# Estimates from a network trained on simulations for materials that may not exist

ML-DFT (r2SCAN) gives orthorhombic BaBe2S3 (space group Cmcm) an αV/3 at 300 K of 14.3 ppm/°C.